Estimates for ideal, clean interfaces

formula	functional	remark	result
film of ZrN(100) on rhombohedral MoS₂(0001)	surrogate r2SCAN+rVV10	this method failed a lab check: work of separation	work of interfacial separation 1.12 J/m2
film of Ni₃S₂(011̄2) on GdScO₃(001)	surrogate r2SCAN+rVV10	this method failed a lab check: work of separation	work of interfacial separation 1.64 J/m2
Pnma PbCl2(001) on I4/mmm Bi2O2Te(101)	surrogate r2SCAN+rVV10	-	work of interfacial separation 0.31 J/m2
film of TiNiSn(110) on cubic LaAlO₃(110)	surrogate r2SCAN+rVV10	-	work of interfacial separation 1.96 J/m2
CuAu(101)/Mo-terminated MoB₂(0001) interface	surrogate r2SCAN+rVV10	this method has passed no lab check, and failed one on pairs that react	work of separation (WoS) 3.72 J/m2
film of SrPd₂(100) on BaO(100)	surrogate r2SCAN+rVV10	this method failed a lab check: work of separation	work of interfacial separation 1.33 J/m2
film of VRh₃(110) on NiSb(101̄0)	surrogate r2SCAN+rVV10	-	work of interfacial separation 4 J/m2
film of SrCl₂(111) on TmNiSb(110)	surrogate r2SCAN+rVV10	-	work of interfacial separation 0.65 J/m2
film of Pt₂Si₃(0001) on CuAu(001)	surrogate r2SCAN+rVV10	-	work of interfacial separation 3.18 J/m2
film of Nb₂GaC(0001) on Ge(100)	surrogate r2SCAN+rVV10	this method failed a lab check: work of separation	work of interfacial separation 3.18 J/m2
film of TiAl₃(001) on In₂Ge₂O₇(110)	surrogate r2SCAN+rVV10	this method failed a lab check: work of separation	work of interfacial separation 2.63 J/m2
P-62m Pd2Ge(11-21) on Fm-3m Ni(110)	surrogate r2SCAN+rVV10	-	work of interfacial separation 3.47 J/m2
film of MnAs(101̄0) on Pb(111)	surrogate r2SCAN+rVV10	-	work of interfacial separation 0.89 J/m2
film of Ag(110) on RbLuSe₂(0001)	surrogate r2SCAN+rVV10	this method failed a lab check: work of separation	work of interfacial separation 0.34 J/m2
film of VH₂(111) on Ba₂HfS₄(001)	surrogate r2SCAN+rVV10	this method failed a lab check: work of separation	work of interfacial separation 0.58 J/m2
film of NiS(112̄0) on CaF₂(110)	surrogate r2SCAN+rVV10	this method failed a lab check: work of separation	work of interfacial separation 0.36 J/m2